Estimated by a model fitted to DFT

estimated r2SCAN+rVV10 predicts that R-3 Pd20Te7(01-12) on P3121 IrGe4(10-10) has a work of separation of 2.5 J m⁻².
estimated r2SCAN+rVV10 gives Pb(111) [Fm-3m] on Cu(111) [Fm-3m] a work of separation of 2 J m⁻².